Note: every value here is a machine-learned estimate of the named method's result; none was calculated or measured. Some random noise has been added.

The ML-estimated r2SCAN+rVV10 relaxed work of separation (cost per unit area of detaching the film, with the impurity on the more favourable face) for the interface between W(110) and Si-ended 312 MAX-type Ti3SiC2(0001) containing O at a coverage of 1/2 ML (remark: this method has passed no lab check, and failed one on pairs that react) is about 2.1 J/m2.
The short answer is that the ML-estimated HSE06 association energy (energy released on pairing, with all species neutral) for the defect formed when a vacancy on the Se sublattice captures one W atom adsorbed on the sheet in monolayer WSe2 is 2.2 eV.
Applied to the nearest-neighbour configuration of a substitutional O atom and La at a site normally held by Si in Si (Fd-3m), ML-estimated HSE06 gives the neutral complex binding energy as about 3.7 eV.
ML-estimated r2SCAN predicts the best-site segregation energy (interface minus semiconductor interior) for Sb occupying one Si site placed at the OsO2-on-SiGe(001) interface (remark: an idealized interface) to be about -1.0 eV.
In the case of the amorphous Mg0.8Al0.2O1.1/Si(001) heterointerface hosting a single Mo interstitial (remark: an idealized interface; a learned potential made the glass), the segregation energy (best interface site versus semiconductor bulk, negative values favour pile-up) from ML-estimated r2SCAN is -0.2 eV.
For the bulk-to-interface transfer energy (dopant energy at the best interface site minus that in the semiconductor) for the Mg/Si(111) interface with the Se-on-Si substitution (remark: an idealized interface), the ML-estimated r2SCAN value is -2.9 eV.
The predicted solute segregation energy (energy with the dopant at its preferred interface site less that with it in the semiconductor) for Sc5Si3 (Mn5Si3 type) on Si(111) with one W atom in an interstitial position at the interface (remark: an idealized interface), using ML-estimated r2SCAN, is -3.13 eV.
